Machine-learning estimates, not calculations

{"formula": "R32 Ni3Se2(10-11) on P63/mmc Co(0001)", "xc": "ML-predicted r2SCAN+rVV10", "work of separation [J/m2]": 2.25}
{"formula": "P6/mmm TiB2(10-11) on R-3m RbPrSe2(10-11)", "xc": "ML-predicted r2SCAN+rVV10", "remark": "this method failed a lab check: work of separation", "work of separation [J/m2]": 0.76}
{"formula": "Pnma SrZrO3(010) on F-43m ZnSe(100)", "xc": "ML-predicted r2SCAN+rVV10", "work of separation [J/m2]": 1.2}
{"formula": "I-43m Ca4Al6O13(100) on Fm-3m BaO(100)", "xc": "ML-predicted r2SCAN+rVV10", "work of separation [J/m2]": 1.26}
{"formula": "Mg(0001)/TaN-ended ε-TaN-structured TaN(11−21)", "xc": "ML-predicted r2SCAN+rVV10", "remark": "this method has passed no lab check, and failed one on pairs that react", "work of separation [J/m2]": 2.35}
{"formula": "Pm-3m RuAl(111) on Ibam Ba2ZnBi2(011)", "xc": "ML-predicted r2SCAN+rVV10", "remark": "this method failed a lab check: work of separation", "work of separation [J/m2]": 2.36}
{"formula": "I4/mcm CuAl2(101) on I4/mmm In(101)", "xc": "ML-predicted r2SCAN+rVV10", "work of separation [J/m2]": 1.42}
{"formula": "Im-3m Fe(110) on Fm-3m HfN(100)", "xc": "ML-predicted r2SCAN+rVV10", "work of separation [J/m2]": 3.07}
{"formula": "C2/m Ga2O3(100) on Fm-3m CoO(100)", "xc": "ML-predicted r2SCAN+rVV10", "work of separation [J/m2]": 2.17}
{"formula": "Pnnm In4Se3(010) on Fm-3m NaBr(110)", "xc": "ML-predicted r2SCAN+rVV10", "work of separation [J/m2]": 0.29}
{"formula": "Ru(0001)/Ti-ended Ti2AlN(0001)", "xc": "ML-predicted r2SCAN+rVV10", "remark": "this method has passed no lab check, and failed one on pairs that react", "work of separation [J/m2]": 5.89}
{"formula": "Cmc21 Sr2Nb2O7(010) on Pnma LaRhO3(001)", "xc": "ML-predicted r2SCAN+rVV10", "work of separation [J/m2]": 1.19}
{"formula": "Cmcm Nb2B3(111) on Fm-3m Al(110)", "xc": "ML-predicted r2SCAN+rVV10", "work of separation [J/m2]": 2.75}
{"formula": "Fm-3m Co(110) on I4/mcm Nb5Si3(100)", "xc": "ML-predicted r2SCAN+rVV10", "work of separation [J/m2]": 4.63}
{"formula": "R-3 Mo3Te4(10-11) on C2/m Ta2Te3(20-1)", "xc": "ML-predicted r2SCAN+rVV10", "work of separation [J/m2]": 0.33}
{"formula": "F-43m CdS(110) on I-42d ZnSnP2(101)", "xc": "ML-predicted r2SCAN+rVV10", "work of separation [J/m2]": 0.85}
{"formula": "R-3m Sb2Te3(0001) on R-3m KPrO2(0001)", "xc": "ML-predicted r2SCAN+rVV10", "work of separation [J/m2]": 0.35}
{"formula": "P6/mmm YSi2(10-11) on P6/mmm HfB2(10-11)", "xc": "ML-predicted r2SCAN+rVV10", "work of separation [J/m2]": 2.38}
{"formula": "P63/mmc Ta4AlC3(0001) on I41/amd MoB(001)", "xc": "ML-predicted r2SCAN+rVV10", "work of separation [J/m2]": 5.46}
{"formula": "P4/nmm LaSF(001) on P4/nmm AgLaOS(102)", "xc": "ML-predicted r2SCAN+rVV10", "work of separation [J/m2]": 1.23}
{"formula": "Pm-3m LaPd3(110) on P3121 IrGe4(10-11)", "xc": "ML-predicted r2SCAN+rVV10", "work of separation [J/m2]": 2.85}
{"formula": "Amm2 KNbO3(010) on I-42m Cu2WS4(001)", "xc": "ML-predicted r2SCAN+rVV10", "work of separation [J/m2]": 0.31}
{"formula": "R-3m B6As(01-12) on P63mc GaN(10-10)", "xc": "ML-predicted r2SCAN+rVV10", "work of separation [J/m2]": 2.94}
{"formula": "Fd-3m YNi2(100) on C2/c BiVO4(010)", "xc": "ML-predicted r2SCAN+rVV10", "remark": "this method failed a lab check: work of separation", "work of separation [J/m2]": 2.25}
{"formula": "Fe(110)/quartz-structured SiO2(0001)", "xc": "ML-predicted r2SCAN+rVV10", "remark": "this method failed a lab check: a work of adhesion's change between two substrates", "work of separation [J/m2]": 0.37}
{"formula": "P-6m2 NbN(10-10) on I4/mmm PbF4(001)", "xc": "ML-predicted r2SCAN+rVV10", "remark": "this method failed a lab check: work of separation", "work of separation [J/m2]": 2.27}
{"formula": "Fm-3m CaF2(111) on I41/a SrZnF4(112)", "xc": "ML-predicted r2SCAN+rVV10", "work of separation [J/m2]": 1.19}
{"formula": "Fm-3m Pd(100) on P21/m In6S7(001)", "xc": "ML-predicted r2SCAN+rVV10", "remark": "this method failed a lab check: work of separation", "work of separation [J/m2]": 1.96}
{"formula": "I-42d ZnGeP2(101) on R3m BaTiO3(11-20)", "xc": "ML-predicted r2SCAN+rVV10", "work of separation [J/m2]": 0.95}
{"formula": "Ni(111)/C54-structured TiSi2(111)", "xc": "ML-predicted r2SCAN+rVV10", "remark": "this method has passed no lab check, and failed one on pairs that react", "work of separation [J/m2]": 3.89}
{"formula": "I4/mcm Mo5Si3(110) on Cmc21 K2S3(110)", "xc": "ML-predicted r2SCAN+rVV10", "remark": "this method failed a lab check: work of separation", "work of separation [J/m2]": 1.59}
{"formula": "Fm-3m ScAs(100) on P-3m1 Er2O2Se(01-11)", "xc": "ML-predicted r2SCAN+rVV10", "remark": "this method failed a lab check: work of separation", "work of separation [J/m2]": 1.04}